Calculated results with some random noise added

monoclinic HfO2, La occupying one Hf site paired with Sc at a site normally held by Hf at nearest-neighbour distance
functional: approximate HSE06
charge-conserving binding energy for La_Hf(-1) + Sc_Hf(-1) → La_Hf–Sc_Hf(-2): -0.11 eV